Machine-learning estimates for known or invented materials (not simulated directly):

Calculations on PtP2 (110) (Pa-3) on Ga2O3 (100) (C2/m) with ML-r²SCAN+rVV10 with HSE06 band edges yield a VBO (PtP2 − Ga2O3) of 2.6 eV.